Throughout this document, values are a machine-learned model's estimates of what the named functional would produce, not calculations or measurements. Some random noise has been added.

At the surrogate HSE06 level, the sequential binding energy (energy with which the preformed neutral cluster holds one further neutral interstitial) for the defect in Ge made by adding an extra Fe atom between lattice sites to the vacancy-dopant cluster Te4V is about 1.7 eV.
The surrogate HSE06 data give the trapping energy (energy released when the neutral cluster binds one more neutral interstitial) for O at an interstitial site added to the dopant-decorated vacancy P4V in diamond-cubic Ge (Fd-3m) as 1.1 eV.
Within surrogate HSE06, the binding energy E_b for neutral defects (positive means attraction) for the complex formed by substitutional Ru and substitutional Re (RuSi–ReSi) in diamond cubic silicon (Fd-3m, No. 227) comes to 0.80 eV.
Next is chromium in an interstitial position neighboring substitutional ruthenium in silicon-I, where surrogate HSE06 puts the complex binding energy (positive means attraction) for neutral pair from neutral constituents at 1.88 eV.
Method: surrogate HSE06; property: sequential binding energy (energy with which the preformed neutral cluster holds one further neutral interstitial); structure: diamond cubic Si (Fd-3m) containing Al at an interstitial site attached to a single In2V defect; value: 3.0 eV.
Turning to the Sc interstitial complexed with the Cr interstitial in zinc-blende Si₀.₅Ge₀.₅ (ordered alloy), the surrogate HSE06 E_b (neutral defects, positive means attraction) amounts to about 1.2 eV.
Evaluating the E$_b$ for neutral pair from neutral constituents (> 0 is attractive) for Cl on Si's site next to Fe on Si's site in diamond cubic Si (Fd-3m) with surrogate HSE06 gives 2.03 eV.
For a substitutional Na dopant paired with a substitutional Mg dopant in elemental silicon, the binding energy (positive if they attract) (between neutral defects) at the surrogate HSE06 level of theory is 2.15 eV.
Checked the surrogate HSE06 interstitial binding energy (relative to the existing neutral cluster and a distant neutral interstitial, positive if bound) for interstitial Nb trapped by a vacancy decorated with one B on adjacent substitutional sites in α-germanium and got 4.12 eV.
The surrogate HSE06 number for the association energy (neutral defects, positive if bound) of the oxygen interstitial paired with the zinc interstitial (O_i–Zn_i) in zinc-blende Si0.5Ge0.5 (long-range-ordered alloy) is 1.0 eV.
With exchange and correlation described by surrogate HSE06, the interstitial trapping energy for Si (silicon) containing the vanadium interstitial attached to a complex of one vacancy and four As on adjoining lattice sites (remark: all defects neutral) is 1.8 eV.
For a single Sb2In2V defect in diamond cubic Si, the surrogate HSE06 total binding energy (energy released on assembling the neutral cluster from isolated neutral defects) is about 6.6 eV.
Applied to N_Ge-Ru_i in zincblende SiGe (F-43m, an ordered alloy), surrogate HSE06 gives the pairing energy for neutral pair from neutral constituents (positive if bound) as about 1.4 eV.
Going by surrogate HSE06, the interstitial trapping energy (energy before capture minus energy after, neutral charge states throughout) for a vacancy whose nearest neighbours include three Te in diamond cubic Si (Fd-3m) with interstitial S attached should be 1.7 eV.
